Formula  Space group  Theory  Interband part of Im ε(ω) at a photon energy of 3 eV
Li3Mn3Sn4Ge2  Cm  ML-r²SCAN  15.4
TaRh4In3  P4/mmm  ML-r²SCAN  15.0
Co₃Zr₂Ru  P4/mmm, No. 123  ML-r²SCAN  23.1
Sc₃Pd₂Au₇  R3̄m, No. 166  ML-r²SCAN  12.1
Nb₁₂Sn₂B₃As  I4/mmm, No. 139  ML-r²SCAN  18.9
Ag₃AuF₈  C222, No. 21  ML-r²SCAN  0.83
GaGe₂Pd₃Au₃  C2/m, No. 12  ML-r²SCAN  11.4
Zr₅P₂Se₄  R3̄m, No. 166  ML-r2SCAN+rVV10  8.7